Rough figures, taken from calculations and perturbed at random

[approximate hybrid DFT (HSE06)] HfZrO4 (Pc), Sr–Ta defect pair (Sr(Hf)–Ta(Hf)), ordered alloy: triple acceptor level (3−/2−) below Ec = 0.36 eV